Q: What does ML-r2SCAN give for a neutral P vacancy in Si3HfP2 [P21/m] (P-rich)?
A: The defect formation energy is 2.38 eV.

Task: estimate the ML-r²SCAN+rVV10 with HSE06 band edges result for monoclinic CoGe (001) on top of rhombohedral B6P (0001) (remark: this method failed a lab check).
Answer: electron barrier height 1.45 eV

Q: What does ML-HSE06 + SOC give for a GaP0.375Sb0.625/In0.875Al0.125P heterostructure, pseudomorphic on GaP(001) (remark: this method failed a lab check)?
A: The valence band discontinuity ΔEv (positive if higher in GaP0.375Sb0.625) is 1.12 eV.

Task: estimate the ML-RPBE result for the (0001) Dy2MnIr3 surface [P6_3/mmc].
Answer: DFT (RPBE) adsorption energy for N* -0.98 eV

Q: What does ML-r2SCAN give for a-HfO2 covered by CaCo, with 4.5 interfacial O atoms per nm² (remark: a learned potential made the glass)?
A: The work of adhesion Wad for rigid separation is 2.92 J/m².

Task: estimate the ML-r²SCAN+rVV10 result for Zr(CO3)2 [P-1].
Answer: bulk modulus B 41.0 GPa

Task: estimate the ML-r²SCAN+U result for the (01-1) Si2MnO6 surface [P-1] (from the bulk band edges).
Answer: IP 8.56 eV

Q: What does ML-r²SCAN+rVV10 give for Co (0001)/anti-CdI2-type Nb2C (01−12) (remark: this method failed a lab check)?
A: The interfacial cleavage energy is 3.69 J/m².

Task: estimate the ML-DD-RSH-CAM result for a V_S center in Ca4SnS5 [I4] (remark: further charges may be stable).
Answer: transition level ε(0/−1) measured from the VBM 2.56 eV

Task: estimate the ML-r2SCAN result for a-ZrO2 covered by crystalline Ta3Al (remark: a learned potential made the glass).
Answer: work of adhesion Wad for rigid separation 3.55 J/m²

Q: What does ML-r²SCAN+rVV10 give for SnV2Br6 [P-31c]?
A: The hole effective mass mh* is 7.9 m_0.

Task: estimate the ML-r²SCAN+rVV10 result for BaLaOsO3 [Pnma].
Answer: shear modulus 51 GPa